ML estimates for materials that may not exist (not calculations):

Calculations on the WSi$_{3}$/a-HfO$_{2}$ interface with ML-r²SCAN (remark: a learned potential made the glass; this method failed a lab check) yield an effective work function of 3.9 eV.